Estimates, from a fitted model

ML-estimated bulk modulus K [GPa]
TiSiO4 (space group I41/amd) 218
Sn$_{0.09}$Ge$_{0.91}$ 72
Rh$_{0.04}$Ru$_{0.96}$Al$_6$ 116
Ba$_3$Cr$_2$O$_{12}$Se$_3$ (space group No. 230) 63
Cr$_4$InNaO$_8$ 179
Al$_{0.8}$Sn$_{0.2}$As 68
CrAs2 121
Sb$_6$TbZr$_6$ 102
Cu$_2$Li 77
GePr4S10Sn2Te2 48.5
BiSeTe 37.0
BaK$_6$Te$_4$ 17.0
InPTi$_2$ 125
Se$_3$SrZr 61
NaZnAsO4 48.6
Er$_4$Sb$_3$ 75